Predictions of a model fitted to DFT (not first-principles results).

P6/mmm TaB2(10-11) on I-42d CuGaS2(101) by ML-r2SCAN+rVV10 (remark: this method failed a lab check) → interfacial work of separation 1.16 J/m2
K2Hg(CO3)2 (R-3m) by ML-optB86b-vdW → formation enthalpy -1.48 eV/atom
amorphous Si22As26Se52 by an ML model of a learned potential → mass per unit volume 3.49 g/cc
BiSb (C2/m) by ML-r2SCAN+rVV10 → formation enthalpy 0.04 eV/atom
NiAu2O4 (I41/a), F on O's site by ML-HSE06 (remark: further charges may be stable) → (+/0) level relative to the valence band maximum 1.69 eV
LaTiNbO6 (No. 149) by ML-r2SCAN → bulk modulus 149 GPa
Re (0001)/C40-type VSi2 (11−21) stack by ML-r2SCAN+rVV10 (remark: this method failed a lab check) → interfacial work of separation 4.62 J/m2
Al3Sc (111)/rock salt-type KBr (001) stack by ML-r2SCAN+rVV10 (remark: this method failed a lab check) → interfacial work of separation 0.33 J/m2
Ti (No. 194), dilute Ag impurity by ML-r2SCAN → solution energy relative to the elemental solute 0.43 eV
Ta13O33 (No. 10) by ML-r2SCAN+U → bulk modulus 192 GPa
CdTe (110) on an AgSbF6 (100) substrate by ML-r2SCAN+rVV10 (remark: this method failed a lab check) → interfacial work of separation 0.44 J/m2
amorphous Ca0.52Si0.48O0.851N0.419 by ML-r2SCAN+rVV10 (remark: a learned potential made the glass) → density (d) 2.93 g/cc
Al2O3/Ru3Mn interface, with 7 interfacial O atoms per nm² by ML-r2SCAN (remark: a learned potential made the glass) → ideal work of separation with unrelaxed surfaces 1.59 J/m2
HfNi6Sn (No. 225) by ML-r2SCAN → formation enthalpy -0.30 eV/atom
Ag3AuY2(SO4)6 (P-1) by ML-r2SCAN, quasi-harmonic to first order → average linear CTE at room temperature (r2SCAN) 13.9 10⁻⁶/K
GaN channel with a B0.8Ta0.2O1.7 dielectric by ML-r2SCAN with hybrid band edges (remark: a learned potential made the glass; this method failed a lab check) → electron injection barrier 2.57 eV
(101)-oriented Sc8SnSi7O28 surface (No. 8), from the bulk band edges by ML-HSE06 → IP 8.49 eV
bcc W (110) on a Cu2HgSiTe4 (001) substrate by ML-r2SCAN+rVV10 (remark: this method failed a lab check) → interfacial work of separation 2.27 J/m2
BaIr2Te2 (P21/c), neutral Ba vacancy, Ba-rich by ML-r2SCAN → defect formation enthalpy ΔHf 4.13 eV
TiN(001) on KBr(001) (rock salt structure) by ML-r2SCAN+rVV10 with HSE06 band edges → n-type SBH 1.36 eV
Ti3Ge (110) on a ZrSi2 (021) substrate by ML-r2SCAN+rVV10 (remark: this method failed a lab check) → interfacial work of separation 3.25 J/m2
amorphous 51.9SiO2·42.3SrO·5.8Y2O3 by an ML model of a learned potential → mass per unit volume 3.63 g/cc
(01-11)-oriented Zr12BP6Ho5 surface (No. 164) by an ML model of the study of adsorption in HSE06 (starting from r2SCAN+rVV10's structures) → adsorption energy E_ads of CO calculated with the HSE06 hybrid functional -3.50 eV
EuCu2As4 (Fddd), (010) surface by ML-r2SCAN → WF 4.15 eV